Estimated by a model fitted to DFT

3C-silicon carbide, Ni_{i}-Cu_{i} associate; ML-hybrid DFT (HSE06); binding energy (positive if they attract) (Cu_i(+1) + Ni_i(0) → Cu_i–Ni_i(+1)): 0.42 eV
monoclinic HfO2 (space group P21/c), La on Hf's site next to P on Hf's site; estimated hybrid DFT (HSE06) (remark: shallow levels aren't counted); transition level below conduction band (-2/-4): 0.43 eV
wurtzite gallium nitride (space group P6_3mc, #186), Ni_{i}-N_{i} associate; surrogate hybrid DFT (HSE06); binding energy (positive if they attract) (N_i(+1) + Ni_i(0) → N_i–Ni_i(+1)): 0.89 eV
MgO (space group Fm-3m), vacancy of O next to interstitial F; ML-hybrid DFT (HSE06); binding energy (positive if they attract) (v_O(+1) + F_i(-1) → v_O–F_i(0)): 1.58 eV
diamond cubic silicon (space group Fd-3m, #227), vanadium at an interstitial site complexed with a substitutional bismuth atom; ML-hybrid DFT (HSE06) (remark: shallow levels aren't counted); transition level below conduction band (+2/+1): 0.57 eV
InGaZnO4 (space group P2/m), Sr on In's site next to a vacancy of Zn, an ordered alloy; estimated hybrid DFT (HSE06); binding energy (positive if they attract) (Fermi level at the valence band's top): 0.93 eV
ordered Hf0.5Zr0.5O2 (space group Pc, #7), La_{Hf}-Ga_{Zr} associate, ordered alloy structure; ML-estimated hybrid DFT (HSE06) (remark: shallow levels aren't counted); transition level above valence band (+2/+1): 0.46 eV
Si2N2O (space group Cmc21), As on N's site next to a vacancy of N; ML-predicted hybrid DFT (HSE06); binding energy (positive if they attract) (As_N(0) + v_N(0) → As_N–v_N(0)): 0.96 eV